Estimates for ideal, clean interfaces

## FeNi3(111) grown on PtSe2(0001)
estimated r2SCAN+rVV10 results
ideal work of separation (W_sep): 1.77 J m-2

## Ni3S2(10-11) grown on GaP(110)
estimated r2SCAN+rVV10 results
remark: this method failed a lab check: work of separation
ideal work of separation (W_sep): 0.81 J m-2

## R-3m BaNiF6(11-20) on I-42d SiO2(101)
estimated r2SCAN+rVV10 results
ideal work of separation (W_sep): 1.31 J m-2

## Nb3Sn(110) grown on RbNdO2(10-14)
estimated r2SCAN+rVV10 results
remark: this method failed a lab check: work of separation
ideal work of separation (W_sep): 1.36 J m-2